Estimated by a model fitted to DFT

compound & functional & remark & result \\
\hline
trigonal NiTe$_{2}$(0001) covered by orthorhombic Cu$_{2}$SnTe$_{3}$(101) & surrogate r²SCAN+rVV10 & - & interface separation energy 0.54 J m-2 \\
rhombohedral Ba$_{3}$As$_{2}$O$_{8}$(0001) covered by cubic NiSi$_{2}$(111) & surrogate r²SCAN+rVV10 & this method failed a lab check: work of separation & interface separation energy 0.38 J m-2 \\
cubic HfO$_{2}$(111) covered by hexagonal Ti$_{2}$GaC(0001) & surrogate r²SCAN+rVV10 & this method failed a lab check: work of separation & interface separation energy 2.35 J m-2 \\
P42/mnm Ti2N(110) on Im-3m Nb(100) & surrogate r²SCAN+rVV10 & - & interface separation energy 3.71 J m-2 \\
hexagonal Tc(0001) covered by hexagonal LaGa$_{2}$(0001) & surrogate r²SCAN+rVV10 & - & interface separation energy 3.56 J m-2 \\
trigonal Sb$_{2}$Te(0001) covered by orthorhombic Cu$_{2}$GeTe$_{3}$(101) & surrogate r²SCAN+rVV10 & - & interface separation energy 0.56 J m-2 \\
cubic Pt(111) covered by hexagonal TiSe(10$\bar{1}$0) & surrogate r²SCAN+rVV10 & - & interface separation energy 2.87 J m-2 \\
Pnnm CuSe2(010) on P41212 SiO2(001) & surrogate r²SCAN+rVV10 & this method failed a lab check: work of separation & interface separation energy 0.67 J m-2 \\
cubic ScSe(100) covered by cubic TmIn$_{3}$(110) & surrogate r²SCAN+rVV10 & - & interface separation energy 1.13 J m-2 \\
hexagonal ThIr$_{5}$(10$\bar{1}$0) covered by cubic YPd$_{3}$(110) & surrogate r²SCAN+rVV10 & - & interface separation energy 3.39 J m-2 \\
tetragonal NdOCl(001) covered by tetragonal ZrSiO$_{4}$(110) & surrogate r²SCAN+rVV10 & - & interface separation energy 0.54 J m-2 \\
tetragonal InGaSb$_{2}$(100) [zincblende (110)] covered by tetragonal Hf$_{2}$Si(001) & surrogate r²SCAN+rVV10 & this method failed a lab check: work of separation & interface separation energy 2.54 J m-2 \\
Ru(0001)–SiO$_{2}$(111) (α-cristobalite type) interface & surrogate r²SCAN+rVV10 & this method failed a lab check: a work of adhesion's change between two substrates & work of interfacial separation per unit area 1.03 J m-2 \\
cubic AgI(110) covered by tetragonal ZnSnSb$_{2}$(110) & surrogate r²SCAN+rVV10 & - & interface separation energy 0.68 J m-2 \\
hexagonal MoSe$_{2}$(0001) covered by cubic ThRh$_{3}$(110) & surrogate r²SCAN+rVV10 & this method failed a lab check: work of separation & interface separation energy 1.62 J m-2 \\
SnSe(100) [Pnma] covered by monoclinic VS$_{4}$(11$\bar{1}$) & surrogate r²SCAN+rVV10 & - & interface separation energy 0.32 J m-2 \\